Estimated by a model fitted to DFT

formula & symmetry & case & method & migration barrier [eV] \\
\hline
HfSiO4 & I41/amd & interstitial W diffusion, zircon-type, charge +3 & ML-estimated HSE06 & 1.08 \\